# A fitted model's guesses for known or invented materials (not simulated directly)

amorphous Te72Zr14Ge10Hf4 oxide was studied in ML-r2SCAN+rVV10 (remark: a learned potential made the glass), where its energy of formation from the elements equals -1.6 eV/atom.

YI₂F (space group P6₃/mmc) was studied in ML-r2SCAN+rVV10, where its G equals 13 GPa.

Within ML-r2SCAN meta-GGA, Hf₄Ti₂ZnNiO₁₄ (space group Imma) is found to have an enthalpy of formation of -3.2 eV/atom.

Within ML-r2SCAN meta-GGA, a neutral O vacancy in PbTi₂O₆ (space group Pbcn) (in the oxygen-rich limit) is found to have a formation energy of 1.9 eV.

Within an ML model of an optimally tuned hybrid with spin-orbit coupling, SrBiO(AsO₄) (space group P1̄) is found to have a predicted band gap of 5.4 eV.

a-Zr₀.₄₄Si₀.₂₂Al₀.₂₁Hf₀.₁₃Ox was studied in ML-r2SCAN with HSE06's shift (remark: a learned potential made the glass; this method failed a lab check), where its predicted optical band gap E_g from the Tauc plot equals 5.4 eV.

Within ML-r2SCAN meta-GGA, an amorphous SiO₂/HfO₂ stack with an oxide layer whose cations are 75% thorium and 25% barium (remark: a learned potential made the glass; this method failed a lab check; the HfO2 is largely crystalline) is found to have a threshold voltage shift of -0.71 V.

KCaRhH₆ (space group F4̄3m) was studied in ML-r2SCAN meta-GGA, where its static ε_r equals 8.

K₂NaMnBr₆ (space group P2₁/c) was studied in ML-HSE06 hybrid DFT, where its predicted band gap equals 0.9 eV.

Within ML-r2SCAN meta-GGA, Ti3Tl on amorphous HfO2 with 2 O/nm² between them (remark: a learned potential made the glass; this method failed a lab check) is found to have an effective work function of the metal on the dielectric of 3.7 eV.

Within ML-r2SCAN+rVV10 with HSE06 band edges, Se vacancy in GeSe2 (space group I41/acd) (remark: further charges may be stable) is found to have a charge-state transition level (−/0) referenced to the VBM of 1.7 eV.

MnCuGe (space group P4/nmm) was studied in ML-r2SCAN+rVV10, where its enthalpy of formation equals -0.1 eV/atom.

Within an ML model of a dielectric-dependent hybrid+SOC, a Ba₀.₅Sr₀.₅Hf₀.₅Ti₀.₅O₃/LaAlₓSc₁₋ₓO₃ (x = 0.25) heterostructure grown on KTaO₃(001) (remark: this method failed a lab check) is found to have a conduction band offset of LaAl₀.₂₅Sc₀.₇₅O₃ with respect to Ba₀.₅Sr₀.₅Hf₀.₅Ti₀.₅O₃ of 2.0 eV.

an InB₃O₆(011̄5) slab (space group R3) was studied in ML-r2SCAN meta-GGA, where its VBM depth below vacuum equals 7.3 eV.

a-ZrO₂ with a crystalline AuNb overlayer, with 4.5 O/nm² at the interface was studied in ML-r2SCAN meta-GGA (remark: a learned potential made the glass; this method failed a lab check), where its effective work function of the metal on the dielectric equals 4.2 eV.

BaCa₂Be₄Si₄B₄O₂₁ (space group Pmn2₁) was studied in ML-r2SCAN meta-GGA, where its electronic part of the relative permittivity (ε_el) equals 2.9.